Estimates for ideal, clean interfaces

P213 CoSi(100) on Im-3m Mo(100) was studied in ML-predicted r2SCAN+rVV10, where its work of separation equals 4.86 J/m².
Within ML-predicted r2SCAN+rVV10, the baddeleyite-structured ZrO$_2$(001)–AgMg(110) interface (remark: this method failed a lab check: a work of adhesion's change between two substrates) is found to have a work of separation of 1.16 J/m².